A fitted model's guesses (not calculations).

ML-r2SCAN+rVV10 gives a stack of two TaCaTe5 monolayers (remark: this method failed a lab check) a work of separation of 0.351 J/m².

ML-r2SCAN+rVV10 predicts that a stack of two V2PdS6 monolayers (remark: this method failed a lab check) has a work of separation of 0.368 J/m².